Machine-learning estimates for materials that may not exist (not simulated directly).

Calculations on CuLa<sub>3</sub>N in P4/mbm, #127 with ML-r²SCAN yield an isochoric specific heat at 298 K of 0.243 J/(g K). With ML-r2SCAN+rVV10, we obtain for IrNb<sub>2</sub>O<sub>8</sub>Sb in C2/m, #12 a density of 6.92 g/cm³. With ML-r²SCAN, we obtain for AsO<sub>5</sub>PSe in P3<sub>1</sub>21, #152 an elastic constant (C44) of 19.3 GPa. Calculations on Au<sub>27</sub>NbTi<sub>3</sub>Zn<sub>4</sub> in P-1, #2 with ML-r²SCAN yield a reflectance (550 nm) of 59.2 %.